# Properties predicted by machine learning for known or invented materials (not first-principles results)

Within ML-r²SCAN, HfYAuAs (space group P63/mmc) is found to have an elastic constant (C12) of 89 GPa. Within ML-r²SCAN, AlAu8In2 (space group P4/mmm) is found to have an elastic constant (C44) of 25 GPa.